Rough figures, taken from calculations and perturbed at random

Formula	Space group	Case	Functional	Pair binding energy ((Si_Hf-O_i) (q = +1) formed from Si_Hf (q = +1) + O_i (q = 0), positive if bound) [eV]
HfO2	Pca21	Si on Hf's site next to interstitial O	approximate hybrid DFT (HSE06)	1.21